Calculated results with some random noise added

## rhombohedral LaAlO3 (R-3c), Si on Al's site next to interstitial H
approximate DFT-HSE06 results
binding energy E_b (> 0 is attractive) for Fermi level at the conduction band minimum: 0.75 eV

## alpha-quartz GeO2, vacancy–N complex (V_O–N_O)
approximate DFT-HSE06 results
remark: N_O–v_O(0) has rearranged away from the named sites
binding energy E_b (> 0 is attractive) for neutral pair from neutral constituents: 1.53 eV

## HfZrO4 (Pc), C on O's site next to W on Hf's site, an ordered alloy
approximate DFT-HSE06 results
binding energy E_b (> 0 is attractive) for (C_O–W_Hf)^- formed from C_O^2- + W_Hf^+: 2.12 eV

## zinc-blende GaAs (F-43m), As vacancy
approximate DFT-HSE06 results
remark: v_As can rearrange into a lower defect
(-/+) CTL above the VBM: 0.75 eV

## monoclinic O2Zr, F–Ca complex (F_O–Ca_Zr)
approximate DFT-HSE06 results
remark: the host may rearrange around Ca_Zr(0)
binding energy E_b (> 0 is attractive) for neutral pair from neutral constituents: 3.72 eV

## alpha-quartz O2Si (P3_221), Ge–C complex (Ge_Si–C_Si)
approximate DFT-HSE06 results
binding energy E_b (> 0 is attractive) for (C_Si–Ge_Si)^0 formed from C_Si^0 + Ge_Si^0: 0.38 eV

## hexagonal La2O3 (P-3m1), Hf on La's site next to Sr on La's site
approximate DFT-HSE06 results
donor ionization energy (0/+): 4.5 eV

## o-HfO2 (Pca2_1), Zr–C complex (Zr_Hf–C_O)
approximate DFT-HSE06 results
remark: the host may rearrange around C_O–Zr_Hf(+4); C_O–Zr_Hf(+4) may not be converged
(3+/4+) CTL above the VBM: 3.05 eV